Q: What does ML-r²SCAN+rVV10 give for tetragonal SiSnMo4O16 in #84 (temperature: 300)?
A: The isotropic average of the lattice thermal conductivity tensor at room temperature without isotopic disorder (phonon Boltzmann equation, r2SCAN meta-GGA) is 2.9 W/(m·K).

Task: estimate the ML-r²SCAN+rVV10 result for monoclinic ZnSnP5Pd in #8.
Answer: modulus of elasticity in shear 39 GPa